Approximate values from a learned model for possibly hypothetical materials:

ML-HSE06 gives a vanadium dopant on an Al site in orthorhombic aluminum tetraoxycarbide (space group No. 36) (remark: further charges may be stable) a (+1/0) thermodynamic transition level above the valence band edge of 2.19 eV.